α-In2Se3 monolayer (tetrahedral In down) supported on Mo(110) was studied in ML-r²SCAN+rVV10, where its unrelaxed interfacial cleavage energy equals 5.17 J/m².
Within ML-r²SCAN with HSE06 band edges, the point defect Ca_Ta in BiTa7O19 in P-6c2 (remark: further charges may be stable) is found to have a trap level Et − Ev (0/+) of 0.78 eV.